compound & symmetry & theory & remark & result \\
\hline
amorphous Hf49Ti30La21 oxide & - & ML-r2SCAN+rVV10 & a learned potential made the glass & density 7.18 g/cm3 \\
Ba7F7O10RuSc3 & P4/nmm & ML-r2SCAN & - & electron effective mass 5.0 m₀ \\
Cu (100)/single-layer HfS2 contact & - & ML-r2SCAN+rVV10 & - & unrelaxed work of separation W_sep 1.08 J m⁻² \\
CaGa2Ni3O12V2 & P1 & ML-PBEsol+U & - & total (electronic + ionic) dielectric constant 13.1 \\